Output of a DFT surrogate (not first-principles results)

When Ca6TiCu3NiW4 in #8 is calculated with ML-DFT-r2SCAN, the intensity reflection coefficient at 450 nm is 49 %.